Pd2AlIr2Ni2 (space group C2/m) / ML-r2SCAN meta-GGA (remark: probably metallic, and in good metals electrons carry most of the heat) / minimum lattice thermal conductivity: 1.02 W/mK